Surrogate-model predictions

With ML-predicted r2SCAN+rVV10, we obtain for a fcc Co (100)/hexagonal Sc2O2S (0001) junction (remark: this method failed a lab check: work of separation) a work of separation W_sep of 1.3 J/m2.
With ML-predicted r2SCAN+rVV10, we obtain for a rhombohedral CuInO2 (11-20)/orthorhombic CaSO4 (001) junction a work of separation W_sep of 0.5 J/m2.
With ML-predicted r2SCAN+rVV10, we obtain for an orthorhombic Y4C5 (010)/hexagonal Ru7B3 (0001) junction a work of separation W_sep of 4.7 J/m2.
With ML-predicted r2SCAN+rVV10, we obtain for I4/mcm W5Si3(100) on I4/mmm NbGa3(101) a work of separation W_sep of 3 J/m2.